Rough figures, taken from calculations and perturbed at random.

Using approximate r²SCAN, we find that the segregation energy (from the interior of Ge) for interstitial oxygen at the interface of GaAs grown on (001)-oriented germanium (0.78×10¹⁴ cm⁻²) (remark: a nearly equal site gives another shift) is about -0.08 eV.
For Pd_i migration in α-quartz SiO2 (singly positive, unpaired electrons: 1), the approximate HSE06 migration barrier (along [0 0 1]) is 0.36 eV.
For F-43m InP(111)B covered by Fm-3m Pt(111) (remark: this method failed a lab check: a barrier's change between two metals on one substrate), we find the approximate r2SCAN+rVV10 with HSE06 band edges hole barrier to be about 1.55 eV.
The entry for Mo0.5W0.5S2 on ZrS2 records the approximate r2SCAN+rVV10 with HSE06 band edges electron barrier from the lower sheet into the upper as 1.50 eV.
